Predictions of a model fitted to DFT for real and hypothetical materials (not simulated directly):

formula  symmetry  functional  unscreened plasma energy of free electrons [eV]
TaV2Cu6  P6/mmm  ML-DFT-r2SCAN  3.11
orthorhombic Y₈N₃PTe₄  Pmm2  ML-r2SCAN+rVV10  2.60
tetragonal Rh₅GaGe  P4/mmm  ML-DFT-r2SCAN  4.80
Y5Sc5Ag4Pd4  P-3c1  ML-DFT-r2SCAN  2.10
tetragonal YPtGa₆  P4/mmm  ML-DFT-r2SCAN  5.04
tetragonal Mg₁₅P₄Al  P4/mmm  ML-DFT-r2SCAN  4.44
trigonal Ti₅Ir₄Cu  P321  ML-DFT-r2SCAN  3.03
orthorhombic Sc₃Fe₂Ga₇  Cmmm  ML-DFT-r2SCAN  2.64
trigonal Ta₄CGa₂As  P-3m1  ML-DFT-r2SCAN  3.93
TiIr3Zn3  R-3  ML-DFT-r2SCAN  3.02
orthorhombic Ta₆NbZn  Fmmm  ML-DFT-r2SCAN  4.91
hexagonal NiCa₂Ga₆  P6/mmm  ML-DFT-r2SCAN  4.78
Y5BiS5  C2/m  ML-r2SCAN+rVV10  3.49
MgTeGa6  P4/mmm  ML-DFT-r2SCAN  7.57
Ta4Cu2Fe3  P-3m1  ML-DFT-r2SCAN  2.61
orthorhombic Y₃FeCd₂  Cmmm  ML-DFT-r2SCAN  3.17